These calculated values have been blurred a little, so none is exact

Within approximate HSE06, C on O's site next to F on O's site in monoclinic HfO2 [P21/c] is found to have a binding energy (C(O)³⁺ + F(O)⁺ → (C(O)–F(O))⁴⁺, energy cost of separating the pair) of -0.52 eV. Within approximate r²SCAN, titanium diffusing interstitially in zinc-blende GaSb [F4̄3m, No. 216] (charge state +1, unpaired electrons: 3) (remark: The search reached its limit of time before it had tried every likely hop, so a lower path is likelier than usual) is found to have a migration energy (Em) for three-dimensional transport of 0.81 eV. Within approximate HSE06, the (N(O) + Hᵢ) complex in monoclinic InGaZnO₄ [P2/m, No. 10] (ordered alloy phase) (remark: N_O–H_i(+5) may not be converged; N_O(+4) may not be converged) is found to have a binding energy (N(O)⁴⁺ + Hᵢ⁺ → (N(O)–Hᵢ)⁵⁺, energy cost of separating the pair) of -1.61 eV. Within approximate r²SCAN, C migration by the interstitial mechanism in Y2O3 [Ia-3] (bixbyite, charge -2) is found to have a migration energy along [0 1 0] of 1.68 eV. The (Ga(Hf) + La(Hf)) complex in monoclinic ordered Hf₀.₅Zr₀.₅O₂ [Pc, No. 7] (ordered alloy phase) was studied in approximate HSE06, where its binding energy (Ga(Hf)⁻ + La(Hf)⁻ → (Ga(Hf)–La(Hf))²⁻, energy cost of separating the pair) equals 0.18 eV. Within approximate HSE06, the (F(N) + Ge(Ga)) complex in alpha-GaN is found to have a (3+/+) charge transition level above the VBM of 1.47 eV. Within approximate HSE06, the (Y(Hf) + v(O)) complex in zircon-type HfSiO₄ is found to have a binding energy (Y(Hf)⁻ + v(O)⁻ → (Y(Hf)–v(O))²⁻, energy cost of separating the pair) of -0.41 eV. A vacancy of O next to interstitial H in wurtzite ZnO [P63mc] was studied in approximate HSE06 (remark: the atom fills the vacancy), where its binding energy (v(O)⁰ + Hᵢ⁺ → (v(O)–Hᵢ)⁺, energy cost of separating the pair) equals 1.03 eV. Within approximate HSE06, the (In(Si) + Liᵢ) complex in diamond cubic Si [Fd3̄m, No. 227] is found to have a binding energy (EF at midgap, energy cost of separating the pair) of 0.83 eV. Within approximate HSE06, the (Al(Si) + Zr(Si)) complex in quartz (SiO₂) [P3₂21, No. 154] is found to have a binding energy (neutral defects, energy cost of separating the pair) of 0.21 eV. Within approximate HSE06, the (As(Si) + Ga(Si)) complex in 4H-SiC [P6₃mc, No. 186] is found to have a binding energy (As(Si)⁺ + Ga(Si)⁻ → (As(Si)–Ga(Si))⁰, energy cost of separating the pair) of 0.15 eV. C on O's site next to Zr on In's site in bixbyite In2O3 [Ia-3] was studied in approximate HSE06 (remark: C_O–Zr_In(+2) has rearranged away from the named sites), where its (2+/0) charge transition level below the CBM equals 0.49 eV. The (Ca(Ga) + Hf(Ga)) complex in monoclinic Ga₂O₃ was studied in approximate HSE06, where its binding energy (Ca(Ga)⁻ + Hf(Ga)⁺ → (Ca(Ga)–Hf(Ga))⁰, energy cost of separating the pair) equals 0.61 eV. Within approximate HSE06, Hf on Al's site next to a vacancy of La in rhombohedral LaAlO3 [R-3c] is found to have a binding energy (Hf(Al)⁺ + v(La)³⁻ → (Hf(Al)–v(La))²⁻, energy cost of separating the pair) of 0.88 eV. Within approximate HSE06, the (Cl(Te) + Ga(Cd)) complex in zinc-blende CdTe is found to have a binding energy (Cl(Te)⁺ + Ga(Cd)⁺ → (Cl(Te)–Ga(Cd))²⁺, energy cost of separating the pair) of -0.43 eV. Within approximate HSE06, the (Si(Al) + Ti(Al)) complex in alpha-Al₂O₃ is found to have a binding energy (neutral defects, energy cost of separating the pair) of 2.21 eV.